Predictions of a model fitted to DFT for materials that may not exist (not simulated directly)

ML-HSE06 with spin-orbit coupling where it matters, averaged at 300 K, over all directions gives Zn6SbPN2 [Fm-3m, cubic] an average hole effective mass (HSE06) of 0.257 m_e.
ML-r²SCAN+U predicts that LiV8O12 [Cc] has an effective mass of holes of 8.8 m_e.
ML-DFT (r2SCAN) predicts that LiCu4Ge5O14(OH) [P-1, triclinic] has an effective mass of holes of 13.4 m_e.
ML-r²SCAN+U predicts that LiW6SCl18 [P1, triclinic] has an effective mass of holes of 13.9 m_e.
ML-r²SCAN+rVV10 gives Fr2NpCuBr6 [Fm-3m, cubic] an effective mass of holes of 2.44 m_e.
ML-r²SCAN+rVV10 gives InAuBr6 [P-1, triclinic] an effective mass of holes of 2.64 m_e.
ML-r²SCAN+rVV10 predicts that Ge2TeS3 [Cm, monoclinic] has an effective mass of holes of 1.41 m_e.
ML-DFT (r2SCAN) predicts that Ca7SnN6 [Ibam, orthorhombic] has an effective mass of holes of 2.63 m_e.
ML-r²SCAN+rVV10 predicts that Cs2BaDy2P2Se10 [P-43m, cubic] has an effective mass of holes of 1.24 m_e.
ML-r²SCAN+U gives MnCo4O8 [C2/m] an effective mass of holes of 3.3 m_e.
ML-r²SCAN+rVV10 gives FeSi3P5 [P1] an effective mass of holes of 1.75 m_e.
ML-r²SCAN+rVV10 gives Tl2SiS4 [P-1, triclinic] an effective mass of holes of 1.18 m_e.
ML-DFT (r2SCAN) predicts that Ba2SnO2Se2 [P21/c, monoclinic] has an effective mass of holes of 1.36 m_e.
ML-r²SCAN+rVV10 predicts that C28H28N2BiO2S4 [P-1, triclinic] has an effective mass of holes of 8.7 m_e.
ML-DFT (r2SCAN) predicts that Y15Nb6Ga2CuHO40 [P-1] has an effective mass of holes of 22.4 m_e.
ML-r²SCAN+rVV10, averaged at 300 K gives Ra2Al4In4S7O7 [C2, monoclinic] an average hole effective mass of 3.6 m_e.
ML-r²SCAN+rVV10 gives Sc2MoN4 [Pmma] an effective mass of holes of 0.94 m_e.
ML-DFT (r2SCAN) predicts that KTlIn2Br2Cl2F4 [C2/m, monoclinic] has an effective mass of holes of 2.83 m_e.
ML-DFT (r2SCAN) predicts that Rb6HgS4 [P63mc, hexagonal] has an effective mass of holes of 5.4 m_e.
ML-r²SCAN+U predicts that SrCoTaO5 [C2/c] has an effective mass of holes of 4.4 m_e.
ML-r²SCAN+U gives Li2CoF4 [Pbam, orthorhombic] an effective mass of holes of 19.0 m_e.
ML-DFT (r2SCAN) gives KRb4Nb2IrF18 [C2/m, monoclinic] an effective mass of holes of 48 m_e.
ML-DFT (r2SCAN) gives KNaTeOF4 [P21, monoclinic] an effective mass of holes of 22.0 m_e.
ML-r²SCAN+rVV10 predicts that Cs3KNa2Tl6I8Br4 [P2/m, monoclinic] has an effective mass of holes of 1.24 m_e.
ML-DFT (r2SCAN) predicts that Na2TiOS2 [P-1] has an effective mass of holes of 2.70 m_e.
ML-DFT (r2SCAN) gives Rb2Mn3S4 [Ibam] an effective mass of holes of 5.9 m_e.
ML-DFT (r2SCAN) predicts that CuMg14CaO16 [P4/mmm] has an effective mass of holes of 4.9 m_e.
ML-DFT (r2SCAN) predicts that Ag2ZrS3 [Cc, monoclinic] has an effective mass of holes of 1.08 m_e.
ML-DFT (r2SCAN) predicts that Ra3(AsO4)2 [R-3m, rhombohedral] has an effective mass of holes of 4.6 m_e.
ML-HSE06 with spin-orbit coupling where it matters, averaged at 300 K gives Mg3Al2As4 [C2/c, monoclinic] (carriers: holes) an average hole effective mass (HSE06) of 0.37 m_e.
ML-r²SCAN+rVV10 predicts that Rb5HoO4 [Pmmn, orthorhombic] has an effective mass of holes of 4.2 m_e.
ML-r²SCAN+rVV10 gives FrCuAs2 [Cmm2, orthorhombic] an effective mass of holes of 0.81 m_e.